README: all listed values are machine-learned estimates of what the stated method would give and should not be cited as calculations or measurements. Some random noise has been added.

With exchange and correlation described by ML-predicted HSE06, the pair binding energy (neutral charge states, negative if unbound) for one B atom in an interstitial position in the first coordination shell of an empty O lattice site in ZrO2 is 1.06 eV.
Density functional theory with ML-predicted r2SCAN puts the segregation energy per atom (most stable interface position minus a position inside the semiconductor) for the N-on-Si substitution at the junction of Pd2As and Si(001) (remark: an idealized interface) at -2.48 eV.
Based on ML-predicted r2SCAN, the interface segregation energy (referenced to the dopant inside the semiconductor, negative if the best interface site attracts it) for interstitial Ti at an interface site in the CaGe/Ge(110) stack (remark: an idealized interface) is estimated at -1.1 eV.
[ML-predicted r2SCAN] The bulk-to-interface transfer energy (dopant energy at the best interface site minus that in the semiconductor) for one B atom in an interstitial position at the plane of contact between Nb3Ge and Si(111) (remark: an idealized interface) is -4.2 eV.
Property: neutral-pair binding energy (positive when the pair is more stable than its separate neutral parts); system: the H interstitial in the first coordination shell of the Ru interstitial in zinc-blende GaP; ML-predicted HSE06 value: 1.8 eV.
ML-predicted r2SCAN interface segregation energy (referenced to the dopant inside the semiconductor, negative if the best interface site attracts it) for a single Li interstitial at the interface between Lu (hcp) and SiGe(001) (remark: an idealized interface): about -0.4 eV.
This section concerns the nearest-neighbour configuration of the La-on-Al substitution and an interstitial Li atom in zinc-blende AlAs (remark: all defects neutral), whose pair binding energy in ML-predicted HSE06 is 0.38 eV.
Going by ML-predicted r2SCAN, the interface segregation energy (lowest-energy interface site minus semiconductor bulk site) for the Ni interstitial at the interface of Sc5Si3 on Ge(001) (remark: an idealized interface) should be -2.03 eV.
For the work of adhesion (energy per area to part the interface into relaxed surfaces, leaving the impurity where the energy is lower) for Pb(001)/Pd2Si(10-11) (Fe2P structure) with S at a coverage of 1.57 ML between film and substrate (remark: this method has passed no lab check, and failed one on pairs that react), the ML-predicted r2SCAN+rVV10 value is 1.4 J/m2.
